Students should remember that KRhO2 has an ML-estimated band gap E_g of 1.95 eV.
Students should remember that the neodymium zinc molybdenum oxide Nd4Zn3MoO12 has an ML-estimated band gap E_g of 2.88 eV.